Values estimated by a neural network for materials that may not exist (not first-principles results):

With ML-r2SCAN+rVV10, we obtain for amorphous tellurium lanthanum aluminum oxide (Te0.59La0.33Al0.08O1.795) (remark: a learned potential made the glass) a density (d) of 5.52 g/cc.
With ML-r2SCAN+rVV10, we obtain for amorphous Te-As-Sb-Mo (29 at.% As, 22 at.% Sb and 7 at.% Mo, balance Te) (remark: a learned potential made the glass) a density (d) of 5.65 g/cc.
With ML-r2SCAN+rVV10, we obtain for amorphous SiAlZrON (18.9 at.% Si, 14.1 at.% Al, 4.1 at.% Zr, 54.8 at.% O and 8.2 at.% N) (remark: a learned potential made the glass) a density (d) of 3.02 g/cc.
Calculations on amorphous Ge51Ta36Al13 oxynitride with 26% N with ML-r2SCAN+rVV10 (remark: a learned potential made the glass) yield a density (d) of 5.90 g/cc.
With ML-r2SCAN+rVV10, we obtain for amorphous (Sn0.54Si0.46)O2 (remark: a learned potential made the glass) a density (d) of 4.41 g/cc.
Calculations on amorphous TiLuON (34.7 at.% Ti, 4.3 at.% Lu, 31.1 at.% O and 29.9 at.% N) with ML-r2SCAN+rVV10 (remark: a learned potential made the glass) yield a density (d) of 4.88 g/cc.
Calculations on amorphous Mg-Fe-Zr (45 at.% Fe and 10 at.% Zr, balance Mg) with ML-DFT (r2SCAN) (remark: a learned potential made the glass) yield a density (d) of 4.34 g/cc.
Calculations on amorphous hafnium tin boron tungsten oxide (Hf0.41Sn0.4B0.12W0.07O2.01) with ML-r2SCAN+rVV10 (remark: a learned potential made the glass) yield a density (d) of 7.33 g/cc.